Surrogate-model predictions

Zr migration by the vacancy mechanism in CdTe (space group F-43m) (zinc-blende, on Cd's site, paired with a vacancy of Cd, charge 0) was studied in ML-r²SCAN, where its migration barrier equals 1.34 eV.

Within ML-estimated r²SCAN, migration of the Ru interstitial in 3C-silicon carbide (charge state +4) is found to have a migration barrier of 3.57 eV.

Within ML-estimated r²SCAN, migration of the N interstitial in polar orthorhombic hafnium oxide (charge state -1) is found to have a migration barrier of 0.87 eV.

Within estimated HSE06, Ge migration by the vacancy mechanism in ZnO (space group P63mc) (wurtzite, on Zn's site, paired with a vacancy of Zn, charge 0) is found to have a migration barrier of 1.77 eV.

Vacancy-assisted diffusion of substitutional Lu on In sites in zinc-blende indium phosphide (charge state -3) was studied in ML-HSE06, where its migration barrier equals 1.8 eV.

Within ML-predicted HSE06, N migration by the interstitial mechanism in Y2O3 (space group Ia-3) (bixbyite, charge +1) is found to have a migration barrier of 1.83 eV.

Within ML-estimated r²SCAN, Hf migration by the interstitial mechanism in GaP (space group F-43m) (zinc-blende, charge 0) is found to have a migration barrier of 1.6 eV.

Migration of the In interstitial in cuprite cuprous oxide (charge state +3) was studied in estimated r²SCAN, where its migration barrier equals 0.74 eV.

Within surrogate r²SCAN, vacancy-assisted diffusion of substitutional Fe on Ti sites in anatase titanium dioxide (charge state 0) is found to have a migration barrier of 2.42 eV.

Au migration by the interstitial mechanism in YOF (space group R-3m) (rhombohedral, charge +1) was studied in surrogate HSE06, where its migration barrier equals 1.31 eV.

Migration of the W interstitial in orthorhombic yttrium fluoride (charge state +1) was studied in ML-estimated r²SCAN, where its migration barrier equals 1.54 eV.

Cr migration by the interstitial mechanism in Ga2O3 (space group C2/m) (β-phase, charge +2) was studied in surrogate r²SCAN, where its migration barrier equals 0.53 eV.

Migration of the Mo interstitial in ordered zinc-blende In0.5Ga0.5As (charge state +1) was studied in surrogate HSE06, where its migration barrier equals 0.76 eV.

Si migration by the interstitial mechanism in AlN (space group P63mc) (wurtzite, charge +2) was studied in estimated r²SCAN, where its migration barrier equals 1.35 eV.

Within ML-estimated r²SCAN, migration of the Si interstitial in bulk 2H-molybdenum disulfide (charge state -2) is found to have a migration barrier of 1.14 eV.

Within estimated HSE06, Ga migration by the vacancy mechanism in ZrO2 (space group P42/nmc) (tetragonal, on Zr's site, paired with a vacancy of Zr, charge -5) is found to have a migration barrier of 2.54 eV.

F migration by the interstitial mechanism in GaAs (space group F-43m) (zinc-blende, charge +1) was studied in ML-predicted HSE06, where its migration barrier equals 1.75 eV.